These calculated values have been blurred a little, so none is exact

At the approximate HSE06 level, a complex of a Sr-for-Hf substitution and an Y-for-Hf substitution (SrHf–YHf) in HfO2 (hafnium oxide) (No. 29) shows an ε(0/−) − Ev of 1 eV.

According to approximate HSE06, a complex of an As vacancy defect and H in an interstitial position (Vac_As–H_i) in c-boron arsenide (remark: v_As–H_i(0) can rearrange into a lower defect; v_As–H_i(-1) can rearrange into a lower defect; v_As–H_i can rearrange into a lower defect) has an ε(0/−) − Ev of 0.63 eV.

At the approximate HSE06 level, a complex of a Si-for-As substitution and Li in an interstitial position (Si_As–Li_i) in zinc blende gallium arsenide (No. 216) shows an E_bind ((Si_As-Li_i)× from Si_As′ + Li_i•, isolated defects minus complex) of 0.64 eV.

According to approximate HSE06, a complex of a Zn-for-Ga substitution and a Zn-for-Ga substitution (ZnGa–ZnGa) in 3C-gallium phosphide has an ε(0/−) − Ev of -0.09 eV.

According to approximate r²SCAN, Ge migration by the interstitial mechanism in In2O3 (Ia-3) (bixbyite, charge +4) (remark: r2SCAN's barrier changed by -0.67 eV from the smaller supercell to the larger, so it may not be converged in the cell's size) has a migration barrier for 3D percolation of 0.51 eV.

At the approximate HSE06 level, a complex of a F-for-O substitution and a Hf-for-Al substitution (FO–HfAl) in theta-alumina shows an E_bind ((F_O-Hf_Al)× from F_O• + Hf_Al′, isolated defects minus complex) of 0.93 eV.

At the approximate HSE06 level, a complex of As at a substitutional site and S at a substitutional site (AsGe–SGe) in α-germanium shows an E_bind ((As_Ge-S_Ge)• from As_Ge• + S_Ge×, isolated defects minus complex) of 0.64 eV.

At the approximate HSE06 level, a complex of a Mg-for-Al substitution and a Zn-for-Al substitution (MgAl–ZnAl) in wurtzite aluminum nitride (No. 186) shows an ε(−/2−) − Ev of 1.64 eV.

At the approximate HSE06 level, Ga on Si's site next to Ga on Si's site in α-quartz SiO2 (P3221) (remark: the host may rearrange around Ga_Si–Ga_Si(+1)) shows an ε(+/0) − Ev of -0.27 eV.